# ML estimates

Calculations on Pd6Cu5Sb in Cmmm, No. 65 with ML-r2SCAN yield an unscreened plasma frequency of 4.9 eV.